Estimated by a model fitted to DFT

When N(C)–Na(i) in 4H-SiC (P6_3mc, no. 186) is calculated with surrogate hybrid DFT (HSE06), the binding energy (positive if they attract) (N_C(+1) + Na_i(+1) + 2 e⁻ → N_C–Na_i(0)) is 0.45 eV. When Cu(Ti)–Hf(Ti) in anatase (TiO2) is calculated with estimated hybrid DFT (HSE06) (remark: shallow levels aren't counted), the transition level above valence band (-1/-2) is 1.79 eV. When Fe on Hf's site next to Te on O's site in monoclinic HfO2 (P21/c) is calculated with ML-estimated hybrid DFT (HSE06), the binding energy (positive if they attract) (Fe_Hf(0) + Te_O(+4) → Fe_Hf–Te_O(+4)) is 2.47 eV. When N(B)–Li(i) in hexagonal BN is calculated with ML-hybrid DFT (HSE06), the binding energy (positive if they attract) (Fermi level at the valence band's top) is -1.35 eV. When Fe(Al)–In(Al) in sapphire (Al2O3) is calculated with surrogate hybrid DFT (HSE06), the binding energy (positive if they attract) (Fe_Al(0) + In_Al(0) → Fe_Al–In_Al(0)) is 0.07 eV. When N(O)–Ti(Ge) in rutile GeO2 (P4_2/mnm, no. 136) is calculated with surrogate hybrid DFT (HSE06) (remark: shallow levels aren't counted), the transition level above valence band (+3/0) is 0.51 eV. When V(Si)–K(i) in alpha-quartz SiO2 is calculated with ML-predicted hybrid DFT (HSE06) (remark: shallow levels aren't counted), the transition level above valence band (+1/0) is 2.05 eV. We ran ML-DFT (r2SCAN) on vacancy-mediated arsenic diffusion on the sulfur sublattice in zinc-blende ZnS (1- charge state) and found that its migration barrier is 2.66 eV. When Ga(Zn)–Sn(Zn) in B4 ZnO is calculated with ML-predicted hybrid DFT (HSE06), the binding energy (positive if they attract) (between neutral defects) is -0.05 eV. We ran estimated hybrid DFT (HSE06) on P(Ga)–V(Ga) in wurtzite GaN and found that its binding energy (positive if they attract) (P_Ga(+2) + v_Ga(0) → P_Ga–v_Ga(+2)) is 0.86 eV. When migration of the aluminum interstitial in diamond-cubic Si (neutral charge state) is calculated with estimated hybrid DFT (HSE06), the migration barrier is 1.32 eV. We ran surrogate DFT (r2SCAN) on migration of the titanium interstitial in zircon-type HfSiO4 (1+ charge state) and found that its migration barrier is 0.54 eV. When Se on O's site next to interstitial N in beta-Ga2O3 (C2/m) is calculated with ML-hybrid DFT (HSE06), the binding energy (positive if they attract) (Se_O(0) + N_i(-1) → Se_O–N_i(-1)) is -0.03 eV. When As(Be)–F(O) in bromellite (BeO) is calculated with ML-predicted hybrid DFT (HSE06) (remark: shallow levels aren't counted), the transition level below conduction band (+2/0) is 4.96 eV. We ran ML-estimated hybrid DFT (HSE06) on Ag(Zr)–Be(Zr) in baddeleyite (ZrO2) (remark: shallow levels aren't counted) and found that its transition level above valence band (-1/-2) is 1.67 eV. When Bi(C)–Ge(C) in diamond (C) is calculated with surrogate hybrid DFT (HSE06) (remark: shallow levels aren't counted), the transition level below conduction band (+2/+1) is 5.16 eV. We ran surrogate hybrid DFT (HSE06) on N(Te)–Na(Cd) in sphalerite-type CdTe and found that its binding energy (positive if they attract) (N_Te(-1) + Na_Cd(-1) → N_Te–Na_Cd(-2)) is 0.13 eV. When Mg(Al)–W(Al) in w-AlN is calculated with surrogate hybrid DFT (HSE06), the binding energy (positive if they attract) (Mg_Al(-1) + W_Al(+2) → Mg_Al–W_Al(+1)) is 1.05 eV. When Hf(In)–V(In) in bixbyite In2O3 (Ia-3, no. 206) is calculated with ML-estimated hybrid DFT (HSE06), the binding energy (positive if they attract) (Hf_In(+1) + v_In(+1) → Hf_In–v_In(+2)) is 0.15 eV. We ran ML-predicted hybrid DFT (HSE06) on Be(Zn)–Ti(Ga) in InGaZnO4 (P2/m, no. 10) (an ordered alloy) and found that its binding energy (positive if they attract) (Fermi level at the conduction band's bottom) is 0.11 eV. When vacancy-mediated cadmium diffusion on the tantalum sublattice in WC-type TaN is calculated with surrogate DFT (r2SCAN), the migration barrier is 3.27 eV. We ran ML-estimated DFT (r2SCAN) on migration of the carbon interstitial in β-Si3N4 (2+ charge state) and found that its migration barrier is 0.8 eV. When Ta on Al's site next to Zr on Al's site in rhombohedral LaAlO3 (R-3c) is calculated with estimated hybrid DFT (HSE06), the binding energy (positive if they attract) (Ta_Al(0) + Zr_Al(+1) + e⁻ → Ta_Al–Zr_Al(0)) is 0.38 eV. We ran ML-estimated hybrid DFT (HSE06) on Se(O)–V(O) in cubic CeO2 and found that its binding energy (positive if they attract) (Se_O(0) + v_O(+2) → Se_O–v_O(+2)) is 0.88 eV.